Estimated by a model fitted to DFT

Task: estimate the ML-HSE06 result for the C_In-N_i pair in bixbyite In2O3 (remark: shallow levels aren't counted).
Answer: ε(+4/+3) above the valence band maximum 0.31 eV

Task: estimate the ML-predicted HSE06 result for As on Si's site next to interstitial Mn in zircon-type HfSiO4 (remark: shallow levels aren't counted).
Answer: transition level for +2/+1 relative to the VBM 3.6 eV

Task: estimate the ML-HSE06 result for a Cl interstitial beside substitutional Ta on the Mo sublattice in molybdenite (MoS2) (space group P63/mmc) (remark: shallow levels aren't counted).
Answer: E(0/-1) − E_VBM 1.28 eV

Q: What does ML-predicted HSE06 give for the As_In-Mg_In complex in zinc-blende InP (space group F-43m) (remark: shallow levels aren't counted)?
A: The ε(0/-1) − E_V is 1.15 eV.

Q: What does ML-estimated HSE06 give for indium replacing a germanium atom paired with a N_i interstitial in diamond-cubic Ge (space group Fd-3m) (remark: shallow levels aren't counted)?
A: The transition level above valence band (0/-1) is 0.66 eV.

Task: estimate the ML-estimated HSE06 result for As on O's site next to P on Y's site in cubic Y2O3 (space group Ia-3) (remark: shallow levels aren't counted).
Answer: energy of the +2/+1 transition above the valence band top 2.03 eV

Task: estimate the ML-estimated HSE06 result for interstitial Co beside Mg substituting for Hf in polar orthorhombic HfO2 (space group Pca21) (remark: shallow levels aren't counted).
Answer: -1/-2 level, VBM-referenced 4.8 eV

Task: estimate the ML-predicted HSE06 result for Li at an interstitial site with the C interstitial as its nearest neighbour in cubic BN (remark: shallow levels aren't counted).
Answer: location of ε(+2/+1) above the valence band edge 1.14 eV

Task: estimate the ML-estimated HSE06 result for a nearest-neighbor pair of a Na_i interstitial and a K_i interstitial in rutile GeO2 (remark: shallow levels aren't counted).
Answer: +2/0 thermodynamic level (from VBM) 3.73 eV

Q: What does surrogate HSE06 give for the first-neighbour pair formed by the Zr-on-Ca substitution and Al occupying one Ca site in fluorite CaF2 (remark: shallow levels aren't counted)?
A: The +3/+2 charge-state transition energy above the VBM is 6.35 eV.

Task: estimate the estimated HSE06 result for the P_O-F_i pair in beta-Ga2O3 (remark: shallow levels aren't counted).
Answer: energy of the 0/-2 transition above the valence band top 3.34 eV

Q: What does ML-HSE06 give for the Se_N-Si_N complex in wurtzite AlN (remark: shallow levels aren't counted)?
A: The transition level above valence band (+4/+3) is 0.41 eV.